crystal  space group  theory  shear modulus G [GPa]
Na4Bi3Te  P-6  ML-r2SCAN  9.6